| formula | symmetry | case | method | remark | result |
|---|---|---|---|---|---|
| Ta4AuSi | P4/mcc | - | ML-r2SCAN | - | modulus of elasticity in shear 116 GPa |
| Li2ZrO3 | Cmmm | - | ML-HSE06 | - | estimated energy gap 5.19 eV |
| CaN | Fm-3m | N migration by the vacancy mechanism, path: the easiest | ML-r2SCAN on a learned potential's paths | - | activation barrier for hopping 1.57 eV |
| amorphous Be0.7Fe0.3O1.15 on GaN | - | - | ML-r2SCAN with hybrid band edges | a learned potential made the glass; this method failed a lab check | conduction band discontinuity (Be0.7Fe0.3O1.15 relative to GaN) 1.72 eV |
| Na5Pr4Ge4O16F | I-4 | V_Ge | ML-r2SCAN with HSE06 band edges | further charges may be stable; 4f levels left out | (0/-1) CTL above the VBM 2.65 eV |
| Pd(001) coating on anti-CdI2-type Nb2C(0001) | - | - | ML-r2SCAN+rVV10 | this method failed a lab check | interfacial work of separation 5.50 J m-2 |
| In0.5Ga0.5As/In0.5625Ga0.4375P0.375Sb0.625 on InP(001) | - | - | ML-HSE06 with spin–orbit coupling | this method failed a lab check | VBO (In0.5Ga0.5As relative to In0.5625Ga0.4375P0.375Sb0.625) -0.58 eV |
| amorphous W41Ta35Hf24 oxide | - | - | ML-r2SCAN with HSE06's shift | a learned potential made the glass; this method failed a lab check | estimated optical band gap (Tauc) 4.20 eV |
| LaBi3Cu6Au3 | R-3 | - | ML-r2SCAN | - | estimated energy gap 0.00 eV |
| Ca2ZnSb2 | Cmc21 | at 300 K | ML-r2SCAN | - | phonon thermal conductivity of the isotopically pure crystal 1.40 W/m·K |
| a-Hf-La-O-N (cation ratio Hf:La = 75:25, N/(N+O) = 0.47) | - | - | ML-r2SCAN+rVV10 | a learned potential made the glass | formation energy per atom -2.77 eV atom⁻¹ |
| ScInWO6 | P-31c | - | ML-r2SCAN | - | total (electronic + ionic) dielectric constant 31.1 |
| Pt2SiSb | Pmmn | (001) surface | ML-r2SCAN | - | vacuum work function 4.64 eV |
| ScPd on ZnO(000-1) | - | - | ML-r2SCAN with HSE06 band edges | this method failed a lab check | electron Schottky barrier -0.04 eV |
| Co2Al | P-62c | - | ML-r2SCAN | - | ωp 4.09 eV |
| Mn2MoAl | Fm-3m | - | ML-r2SCAN | - | modulus of elasticity in shear 70 GPa |
| V3Cr8Al | P3m1 | - | ML-r2SCAN | - | bulk modulus 223 GPa |
| BaRaSi2O6 | Pnma | - | ML-r2SCAN+rVV10 | - | E_form -3.25 eV atom⁻¹ |
| LiBeP | P4/nmm | - | ML-DD-RSH-CAM with spin-orbit coupling | - | estimated energy gap 1.87 eV |
| P4/nmm BiOF(001)/F-43m BN(110) stack, lattice match 2 | - | - | ML-r2SCAN+rVV10 | this method failed a lab check | interfacial work of separation 0.85 J m-2 |
| PbCuAsC4 | P-1 | - | ML-r2SCAN | - | me* 0.41 m_0 |
| a-Si–As–Se (30 at.% Si, 47 at.% As and 23 at.% Se) | - | - | ML-r2SCAN+D3 | a learned potential made the glass | estimated Eg excluding tail states 1.63 eV |
| RbAlH4 | Pnma | - | ML-r2SCAN | - | total (electronic + ionic) dielectric constant 6.26 |
| In0.375Ga0.625As0.75P0.25/In0.0625Al0.625Ga0.3125As heterojunction, coherently strained to (001)-oriented GaAs | - | - | ML-HSE06 with spin–orbit coupling | this method failed a lab check | CBO (In0.0625Al0.625Ga0.3125As relative to In0.375Ga0.625As0.75P0.25) 0.49 eV |
| Zn0.5Mg0.5S0.375Se0.625/Hg0.4375Cd0.5625Se on ZnSe(110) | - | - | ML-HSE06 with spin–orbit coupling | this method failed a lab check | CBO (Hg0.4375Cd0.5625Se relative to Zn0.5Mg0.5S0.375Se0.625) -1.44 eV |
| Cd2TiO4 | P21/c | temperature: 300 | ML-r2SCAN | - | mean κ_lat at 300 K with no phonon–isotope scattering (r2SCAN phonon BTE) 2.11 W/m·K |
| Ti2Ru3Sb | P-3m1 | - | ML-r2SCAN | - | estimated energy gap 0.00 eV |
| pucherite (BVO) | - | (100) surface | ML-r2SCAN | - | ionization potential (IP) 7.41 eV |
| Sc5Al5Fe2 | P21/c | - | ML-r2SCAN | - | E_form -0.33 eV atom⁻¹ |
| CrSi/Si(110) Schottky junction, with Ga segregated at the interface | - | - | ML-r2SCAN | - | interfacial energy per unit area (γ_int) 1.47 J m-2 |
| fcc copper | - | Bi at infinite dilution | ML-r2SCAN | - | enthalpy of dissolution of the solute from its elemental form 1.93 eV |
| a-AlHfSrSiOx (Al:Hf:Sr:Si = 39:35:18:8) | - | - | ML-r2SCAN+rVV10 | a learned potential made the glass | Young's modulus E 109 GPa |